Surrogate-model predictions

ScPd3(110)/Ti3AlC2(0001) stack by ML-r2SCAN+rVV10 -> work of separation per unit area 4.3 J/m2
HfIr3(111)/hexagonal NbN(10-10) stack by ML-r2SCAN+rVV10 -> work of separation per unit area 3.2 J/m2
LaGa2(0001)/CsBr(110) stack by ML-r2SCAN+rVV10 (remark: this method failed a lab check: work of separation) -> work of separation per unit area 0.5 J/m2
P63/mmc Pt2B(0001) on Pm-3m Cu3Au(100) by ML-r2SCAN+rVV10 -> work of separation per unit area 4.2 J/m2
RbSmO2(0001)/Te(10-10) stack by ML-r2SCAN+rVV10 -> work of separation per unit area 0.4 J/m2
Ti2AlN(10-10)/Ni2In3(01-11) stack by ML-r2SCAN+rVV10 -> work of separation per unit area 1.6 J/m2
MgSe2(110)/cubic C(111) stack by ML-r2SCAN+rVV10 -> work of separation per unit area 2.1 J/m2
I4/mmm Pt2Si(112) on Fd-3m HfMo2(100) by ML-r2SCAN+rVV10 -> work of separation per unit area 4.5 J/m2
NdCd(100)/Pd(100) stack by ML-r2SCAN+rVV10 -> work of separation per unit area 4.6 J/m2
WC(11-20)/FeNi3(111) stack by ML-r2SCAN+rVV10 -> work of separation per unit area 4.3 J/m2
Pnma Co2Si(101) on R-3m GaGeTe(0001) by ML-r2SCAN+rVV10 (remark: this method failed a lab check: work of separation) -> work of separation per unit area 1.2 J/m2
NiTe2(0001)/Ag2BaS2(0001) stack by ML-r2SCAN+rVV10 (remark: this method failed a lab check: work of separation) -> work of separation per unit area 0.6 J/m2
Si(110)/RbDyO2(0001) stack by ML-r2SCAN+rVV10 -> work of separation per unit area 0.3 J/m2
HfSiO4(101)/tetragonal ZrO2(100) stack by ML-r2SCAN+rVV10 -> work of separation per unit area 2.3 J/m2
Mo2B(001)/LaRh(010) stack by ML-r2SCAN+rVV10 -> work of separation per unit area 3.1 J/m2
HfRu(100)/SnF4(001) stack by ML-r2SCAN+rVV10 (remark: this method failed a lab check: work of separation) -> work of separation per unit area 2.6 J/m2
Ta2B(211)/LiCl(100) stack by ML-r2SCAN+rVV10 (remark: this method failed a lab check: work of separation) -> work of separation per unit area 0.6 J/m2
Ru7B3(0001)/SnS2(0001) stack by ML-r2SCAN+rVV10 (remark: this method failed a lab check: work of separation) -> work of separation per unit area 3 J/m2
Ti5Se4(110)/GaAs(110) stack by ML-r2SCAN+rVV10 (remark: this method failed a lab check: work of separation) -> work of separation per unit area 0.6 J/m2
C2/m Sr2Ru3O10(100) on P63mc GaN(0001)A by ML-r2SCAN+rVV10 (remark: this method failed a lab check: work of separation) -> work of separation per unit area 1.7 J/m2
PtCoO2(01-12)/Hf2N2S(0001) stack by ML-r2SCAN+rVV10 (remark: this method failed a lab check: work of separation) -> work of separation per unit area 2.1 J/m2
ScSb(100)/LaRh2(100) stack by ML-r2SCAN+rVV10 -> work of separation per unit area 2.1 J/m2
Pb(001)/anti-CdI2-structured Ta2C(01−12) stack by ML-r2SCAN+rVV10 (remark: this method has passed no lab check, and failed one on pairs that react) -> interface separation energy 2.2 J/m2
YZn(110)/CaIn2P2(0001) stack by ML-r2SCAN+rVV10 (remark: this method failed a lab check: work of separation) -> work of separation per unit area 2.4 J/m2